Machine-learning estimates, not calculations

[estimated hybrid DFT (HSE06)] HfO2 in Pca21, interstitial H next to interstitial vanadium (V, which isn't a vacancy) (remark: shallow levels aren't counted): transition level ε(3+/2+) measured from the VBM = 3.02 eV
[surrogate hybrid DFT (HSE06)] rutile TiO2 in P42/mnm, Ge on Ti's site next to Y on Ti's site (remark: shallow levels aren't counted): transition level ε(0/-) measured from the VBM = 0.44 eV
[ML-estimated hybrid DFT (HSE06)] HfZrO₄ in Pc, complex formed by chromium at an interstitial site and the oxygen vacancy, compositionally ordered alloy (remark: shallow levels aren't counted): transition level ε(2-/4-) measured from the VBM = 5.49 eV
[estimated hybrid DFT (HSE06)] bixbyite In2O3 in Ia-3, Be on In's site next to Si on In's site (remark: shallow levels aren't counted): transition level ε(+/0) measured from the VBM = 1.22 eV
[estimated hybrid DFT (HSE06)] hexagonal BN, complex formed by silicon on the boron site and fluorine on the nitrogen site (remark: shallow levels aren't counted): transition level ε(0/-) measured from the VBM = 4.07 eV
[ML-predicted hybrid DFT (HSE06)] β-Ga₂O₃ in C2/m, complex formed by nickel at an interstitial site and arsenic on the gallium site (remark: shallow levels aren't counted): transition level ε(2+/+) measured from the VBM = 2.58 eV
[ML-estimated hybrid DFT (HSE06)] zinc blende GaSb, complex formed by lithium at an interstitial site and a gallium antisite on the antimony site (remark: shallow levels aren't counted): transition level ε(0/-) measured from the VBM = 0.02 eV
[ML-estimated hybrid DFT (HSE06)] Si2N2O in Cmc21, I on O's site next to interstitial Cu (remark: shallow levels aren't counted): transition level ε(0/2-) measured from the VBM = 5.71 eV
[estimated hybrid DFT (HSE06)] wurtzite GaN in P6₃mc, complex formed by rhenium on the gallium site and carbon on the gallium site (remark: shallow levels aren't counted): transition level ε(4+/3+) measured from the VBM = 0.37 eV
[ML-estimated hybrid DFT (HSE06)] tetragonal SrTiO3 in I4/mcm, Cd on Sr's site next to Ge on Sr's site (remark: shallow levels aren't counted): transition level ε(2+/0) measured from the VBM = 2.31 eV
[estimated hybrid DFT (HSE06)] wurtzite AlN in P63mc, Mn on Al's site next to interstitial Li (remark: shallow levels aren't counted): transition level ε(0/-) measured from the VBM = 5.53 eV
[estimated hybrid DFT (HSE06)] ZrSiO₄ in I4₁/amd, complex formed by vanadium at an interstitial site and aluminum on the zirconium site (remark: shallow levels aren't counted): transition level ε(-/2-) measured from the VBM = 6.21 eV
[ML-hybrid DFT (HSE06)] rutile GeO₂ in P4₂/mnm, complex formed by tellurium on the oxygen site and magnesium on the germanium site (remark: shallow levels aren't counted): transition level ε(-/2-) measured from the VBM = 2.5 eV
[ML-estimated hybrid DFT (HSE06)] 2H-WS2 in P63/mmc, Mg on W's site next to Si on W's site (remark: shallow levels aren't counted): transition level ε(2-/3-) measured from the VBM = 1.34 eV
[estimated hybrid DFT (HSE06)] monoclinic ZrO₂ in P2₁/c, complex formed by strontium on the zirconium site and carbon on the zirconium site (remark: shallow levels aren't counted): transition level ε(2-/4-) measured from the VBM = 4.64 eV
[estimated hybrid DFT (HSE06)] HfSiO₄ in I4₁/amd, complex formed by manganese on the silicon site and carbon on the oxygen site (remark: shallow levels aren't counted): transition level ε(+/0) measured from the VBM = 3.58 eV